Every entry in this file is a machine-learned estimate of what the listed functional would return, not a calculated or measured result. Some random noise has been added.

Turning to Si containing an extra Cl atom between lattice sites attached to the vacancy-centred S4V cluster, the estimated HSE06 capture energy (drop in energy on adding one neutral interstitial to the neutral cluster) amounts to 2.4 eV.
With exchange and correlation described by estimated r2SCAN+rVV10, the work of separation for CuZn(110) on Mg-ended KMgF3(001) (cubic perovskite structure) with 2.1 atoms/nm² of C where the two meet (remark: this method failed a lab check: a work of adhesion's change between two substrates) is about 0.58 J/m2.
Within the estimated HSE06 approximation, the neutral-state binding energy for Li at an interstitial site immediately neighbouring Mo on a host lattice site in silicon takes the value 1.62 eV.
Estimated interfacial work of separation (both surfaces relaxed, impurity retained by the one that binds it more strongly) for Au(001) on WB(112) (α-MoB structure) with F at a dose of 9.1e14 cm^-2 between them (remark: not checked against measurements) (estimated r2SCAN): 0.3 J/m².
For a system consisting of Ir(111) deposited over 0.60 ML of S on KCl(001) (rock salt structure) (remark: not checked against measurements), the estimated r2SCAN relaxed separation work (lower of the values for leaving the impurity on the film or on the substrate) is 0.24 J/m².
For the relaxed interfacial work of separation for the Ir(001)/Na2O(111) (antifluorite structure) boundary decorated with N impurities at 3.8e14 cm⁻² (remark: not checked against measurements), the estimated r2SCAN value is about 0.36 J/m2.
In the case of Sb on the Si sublattice at the Hf5Ga3/Si(001) interface (remark: an idealized interface), the segregation energy per dopant atom from estimated r2SCAN is -1.4 eV.
Estimated r2SCAN | Al3Sc(111) on rutile-type MgF2(110) with 11.8 atoms/nm² of H trapped beneath the film (remark: not checked against measurements) | work of separation after relaxation | 0.3 J/m²
Entry for a pair of adjacent defects in SiGe (F-43m) comprising a single Ca atom replacing Ge and the S_Si substitutional defect: estimated HSE06 binding energy (drop in energy from two distant neutral defects to one neutral pair) = about 3.1 eV.
Here the binding energy (drop in energy from two distant neutral defects to one neutral pair) for one In atom in place of a host Si atom adjacent to an extra Hf atom between lattice sites in SiGe, ordered as zinc blende (the real alloy is random) is given by estimated HSE06 as about 1.4 eV.
The estimated r2SCAN+rVV10 number for the relaxed interfacial work of separation of the In(101)-on-rock salt-type VC(001) interface carrying a sheet density of 1.4e15 F atoms per cm² (remark: this method has passed no lab check, and failed one on pairs that react) is about 1.1 J/m².
Within estimated HSE06, the pair binding energy for the nearest-neighbour pair of Nb at a site normally held by Ge and interstitial F in germanium (remark: all defects neutral) comes to 2.0 eV.
